Estimated by a model fitted to DFT

{"formula": "hafnium oxide (HfO2)", "sg": "Pca21, orthorhombic", "case": "indium-fluorine pair (In_Hf–F_i)", "xc": "ML-HSE06", "remark": "shallow levels aren't counted", "(+1/0) thermodynamic transition level above the valence band edge [eV]": 0.67}
{"formula": "4H-SiC", "sg": "P63mc, hexagonal", "case": "beryllium-titanium pair (Be_C–Ti_Si)", "xc": "ML-HSE06", "binding energy (positive means attraction) for Be_C⁰ + Ti_Si⁰ -> (Be_C–Ti_Si)⁰ [eV]": 0.86}